Calculated results with some random noise added

We ran approximate HSE06 on substitutional phosphorus on the silicon sublattice next to an extra, interstitial silicon atom in diamond cubic Si [Fd-3m] (remark: P_Si–Si_i(0) has rearranged away from the named sites) and found that its neutral binding energy is 1.28 eV. We ran approximate HSE06 on the La vacancy beside Ge in place of one La atom in hexagonal La2O3 (remark: the host may rearrange around Ge_La–v_La(-4); Ge_La–v_La(-4) may not be converged; Ge_La–v_La can rearrange into a lower defect) and found that its transition level above valence band (-2/-4) is 3.86 eV.